Machine-learning estimates, not calculations

When P63/mmc Re(0001) on Pnma CuSbS2(001) is calculated with ML-estimated r²SCAN+rVV10 (remark: this method failed a lab check: work of separation), the interface separation energy is 2.5 J/m².
We ran ML-estimated r²SCAN+rVV10 on I4/mmm In(001)/Cmcm YGe(010) and found that its interface separation energy is 1.5 J/m².
We ran ML-estimated r²SCAN+rVV10 on Pm-3m LaB$_{6}$(111)/Pnma YAlO$_{3}$(110) (remark: this method failed a lab check: work of separation) and found that its interface separation energy is 1.1 J/m².
We ran ML-estimated r²SCAN+rVV10 on I4/mmm Gd$_{2}$BiO$_{2}$(103)/P6$_{3}$/mmc Lu(0001) and found that its interface separation energy is 2.4 J/m².